README: all listed values are machine-learned estimates of what the stated method would give and should not be cited as calculations or measurements. Some random noise has been added.

The short answer is that the estimated r2SCAN+rVV10 impurity-modified work of separation for RuO2(110) (rutile structure) coated with In(101), with B at 11.2 atoms per nm² at the boundary (remark: this method has passed no lab check, and failed one on pairs that react) is about 1.0 J/m².
With exchange and correlation described by estimated r2SCAN+rVV10, the work of separation (relaxed separated slabs minus the joined interface, per unit area, with the impurity on its preferred side) for Mo-ended cubic perovskite-type SrMoO3(001) covered first with Si at 4.8 atoms per nm² and then with Mo(110) (remark: this method has passed no lab check, and failed one on pairs that react) is 2.1 J/m².
System: an interstitial vanadium atom at the buried interface of Mo3Si (A15)-covered Si(110) (remark: an idealized interface); functional: estimated r2SCAN; dopant segregation energy (best interface site relative to the semiconductor interior, negative if the interface is preferred): -2.82 eV.
Here the association energy (energy released on pairing, with all species neutral) for a defect pair in GeO2 (P3121) with an interstitial Sc atom next to Fe substituting for Ge is given by estimated HSE06 as 5.0 eV.
For reference, the estimated r2SCAN+rVV10 impurity-modified work of separation for the CoAl(110)/TaN(11-20) (ε-TaN structure) interface after the addition of an amount of B equivalent to 0.29 ML (remark: this method has passed no lab check, and failed one on pairs that react) is 2.6 J/m².
Q: What is the estimated r2SCAN relaxed work of separation for a layer of Sb(0001) on a substrate of KCl(001) (rock salt structure) with 4.1 atoms of P per square nanometre sandwiched between them (remark: not checked against measurements)? A: 0.17 J/m2.
[estimated r2SCAN] The relaxed work of separation (impurity left on the energetically preferred surface) for Cu(001)/ZrC(110) (rock salt structure) with C at 14.1 atoms per nm² between film and substrate (remark: not checked against measurements) is 1.5 J/m².
